Neural-network predictions for real and hypothetical materials (not calculations).

When a Ru3Ti gate on amorphous ZrO2, with 7 O/nm² at the interface is calculated with ML-r²SCAN (remark: a learned potential made the glass), the rigid work of separation is 3.4 J m-2.

We ran ML-r²SCAN on a BiW gate on amorphous SiO2 (remark: a learned potential made the glass) and found that its rigid work of separation is 0.1 J m-2.

When an Al3Pb gate on amorphous ZrO2 is calculated with ML-r²SCAN (remark: a learned potential made the glass), the rigid work of separation is 1.5 J m-2.

We ran ML-r²SCAN on a NbIn gate on amorphous ZrO2 (remark: a learned potential made the glass) and found that its rigid work of separation is 0.8 J m-2.

We ran ML-r²SCAN on a crystalline Mn3Bi gate on amorphous HfO2, with 2 O/nm² at the interface (remark: a learned potential made the glass) and found that its rigid work of separation is 1.7 J m-2.

We ran ML-r²SCAN on a Sc3Mn gate on amorphous HfO2 (remark: a learned potential made the glass) and found that its rigid work of separation is 4.0 J m-2.

When Cu on amorphous HfSiO4 is calculated with ML-r²SCAN (remark: a learned potential made the glass), the rigid work of separation is 0.7 J m-2.

When Re3Ag on amorphous SiO2 is calculated with ML-r²SCAN (remark: a learned potential made the glass), the rigid work of separation is 0.5 J m-2.

We ran ML-r²SCAN on a crystalline WRu gate on amorphous ZrO2, with 4.5 O/nm² at the interface (remark: a learned potential made the glass) and found that its rigid work of separation is 3.0 J m-2.

When Hf3Zr on amorphous Al2O3 is calculated with ML-r²SCAN (remark: a learned potential made the glass), the rigid work of separation is 3.8 J m-2.

We ran ML-r²SCAN on a crystalline AgIr gate on amorphous ZrO2 (remark: a learned potential made the glass) and found that its rigid work of separation is 1.1 J m-2.

When an IrTa gate on amorphous SiO2 is calculated with ML-r²SCAN (remark: a learned potential made the glass), the rigid work of separation is 1.8 J m-2.

When a crystalline Ti3AlC4 gate on amorphous HfO2 is calculated with ML-r²SCAN (remark: a learned potential made the glass), the rigid work of separation is 3.6 J m-2.

We ran ML-r²SCAN on a MoIr gate on amorphous ZrO2 (remark: a learned potential made the glass) and found that its rigid work of separation is 3.0 J m-2.

We ran ML-r²SCAN on a crystalline CrMo gate on amorphous SiO2 (remark: a learned potential made the glass) and found that its rigid work of separation is 1.9 J m-2.

We ran ML-r²SCAN on SrRh on amorphous ZrO2 (remark: a learned potential made the glass) and found that its rigid work of separation is 2.6 J m-2.

We ran ML-r²SCAN on a crystalline Mo3WN4 gate on amorphous HfO2, with 7 O/nm² at the interface (remark: a learned potential made the glass) and found that its rigid work of separation is 3.6 J m-2.

We ran ML-r²SCAN on a crystalline Ti3Os gate on amorphous HfO2, with 2 O/nm² at the interface (remark: a learned potential made the glass) and found that its rigid work of separation is 4.4 J m-2.

When a crystalline CdW gate on amorphous ZrO2, with 4.5 O/nm² at the interface is calculated with ML-r²SCAN (remark: a learned potential made the glass), the rigid work of separation is 2.7 J m-2.

We ran ML-r²SCAN on a SbTa gate on amorphous HfSiO4 (remark: a learned potential made the glass) and found that its rigid work of separation is 0.1 J m-2.

We ran ML-r²SCAN on an Ir3W gate on amorphous SiO2 (remark: a learned potential made the glass) and found that its rigid work of separation is 0.8 J m-2.

When CaPd on amorphous SiO2 is calculated with ML-r²SCAN (remark: a learned potential made the glass), the rigid work of separation is 1.9 J m-2.

We ran ML-r²SCAN on a Mn gate on amorphous ZrO2, with 2 O/nm² at the interface (remark: a learned potential made the glass) and found that its rigid work of separation is 3.1 J m-2.

When a crystalline WNbC2 gate on amorphous ZrO2 is calculated with ML-r²SCAN (remark: a learned potential made the glass), the rigid work of separation is 1.6 J m-2.

When largely disordered CdZr on amorphous Al2O3 is calculated with ML-r²SCAN (remark: a learned potential made the glass), the rigid work of separation is 2.5 J m-2.

When a crystalline PtW gate on amorphous Al2O3 is calculated with ML-r²SCAN (remark: a learned potential made the glass), the rigid work of separation is 2.4 J m-2.

We ran ML-r²SCAN on a Ti3Sb gate on amorphous Al2O3, with 2 O/nm² at the interface (remark: a learned potential made the glass) and found that its rigid work of separation is 2.2 J m-2.

We ran ML-r²SCAN on Ba3V on amorphous ZrO2 (remark: a learned potential made the glass) and found that its rigid work of separation is 3.1 J m-2.

We ran ML-r²SCAN on an Au3Ga gate on amorphous ZrO2 (remark: a learned potential made the glass) and found that its rigid work of separation is 1.0 J m-2.

We ran ML-r²SCAN on a crystalline IrC gate on amorphous Al2O3, with 7 O/nm² at the interface (remark: a learned potential made the glass) and found that its rigid work of separation is 1.9 J m-2.

When an IrLu gate on amorphous Al2O3, with 2 O/nm² at the interface is calculated with ML-r²SCAN (remark: a learned potential made the glass), the rigid work of separation is 3.4 J m-2.

We ran ML-r²SCAN on crystalline NbIr on amorphous HfO2 (remark: a learned potential made the glass) and found that its rigid work of separation is 3.7 J m-2.